| crystal | method | remark | gate electrode EWF [eV] |
|---|---|---|---|
| Al3Be on amorphous SiO2 | ML-r2SCAN | a learned potential made the glass; this method failed a lab check | 3.84 |
| Lu3Si on amorphous HfO2 | ML-r2SCAN | a learned potential made the glass; this method failed a lab check | 3.30 |
| Fe3Ru on amorphous Al2O3 | ML-r2SCAN | a learned potential made the glass; this method failed a lab check | 4.46 |
| largely disordered CuW on amorphous Al2O3, with 2 interfacial O atoms per nm² | ML-r2SCAN | a learned potential made the glass; this method failed a lab check | 4.35 |
| crystalline CrBa on amorphous HfSiO4, with 7 interfacial O atoms per nm² | ML-r2SCAN | a learned potential made the glass; this method failed a lab check | 3.61 |
| VMo on amorphous ZrO2 | ML-r2SCAN | a learned potential made the glass; this method failed a lab check | 3.96 |
| Os3Cu on amorphous ZrO2 | ML-r2SCAN | a learned potential made the glass; this method failed a lab check | 4.40 |
| Mo3Ag on amorphous Al2O3 | ML-r2SCAN | a learned potential made the glass; this method failed a lab check | 3.99 |
| crystalline Rh3Pt on amorphous Al2O3 with 4.5 O/nm² between them | ML-r2SCAN | a learned potential made the glass; this method failed a lab check | 6.08 |
| W3V on amorphous HfO2 | ML-r2SCAN | a learned potential made the glass; this method failed a lab check | 3.83 |
| ScCu on amorphous HfO2 | ML-r2SCAN | a learned potential made the glass; this method failed a lab check | 3.39 |
| Pb3Pt on amorphous ZrO2 | ML-r2SCAN | a learned potential made the glass; this method failed a lab check | 4.13 |